A fitted model's guesses for real and hypothetical materials (not first-principles results)

Q: What does ML-r2SCAN with HSE06 band edges give for InBi on InAlAs2(001) (remark: this method failed a lab check)?
A: The barrier height ΦBn is 0.73 eV.

Q: What does ML-HSEsol give for Sc4SnSe2S6 [R3m, no. 160] (remark: without LO-TO splitting)?
A: The highest phonon wavenumber at q = 0 (without LO–TO splitting) is 368 1/cm.

Task: estimate the ML-DFT (r2SCAN) result for Rb3K(TeO3)2 [P-3m1, no. 164].
Answer: electronic contribution to the dielectric constant 2.72

Q: What does ML-r2SCAN+rVV10 give for amorphous 60Ta2O5-24Bi2O3-16La2O3 (mol%) (remark: a learned potential made the glass)?
A: The Young's modulus E is 77 GPa.